ML estimates

ML-HSE06+SOC run on MgS/InAs0.9375Sb0.0625 on GaAs(110) finished: predicted energy gap of InAs0.9375Sb0.0625 = 0.260 eV
ML-r2SCAN+rVV10 run on trigonal RbAl3SnAs4 (space group No. 156) finished: Debye velocity = 3.00 km/s
ML-r2SCAN meta-GGA run on Zn12In8Ni7Pt (space group Imm2) finished: ratio of bulk modulus to shear modulus = 2.70
ML-r2SCAN meta-GGA run on tetragonal ScZnRh6 (space group No. 123) finished: C11 = 301 GPa
ML-r2SCAN meta-GGA run on monoclinic Y2TbAg6 (space group No. 12) finished: absorptive part of the interband relative permittivity at 1.5 eV = 18.4
ML-r2SCAN meta-GGA run on monoclinic Cr2GeS4 (space group No. 12) finished: C13 = 34 GPa
ML-r2SCAN meta-GGA run on orthorhombic MgAl3Cu2HgTe2 (space group No. 64) finished: reflectance at the dip = 45.9 %
ML-r2SCAN meta-GGA run on SrTiGa2 (space group Cmcm) finished: αs (opaque sample) = 49.5 %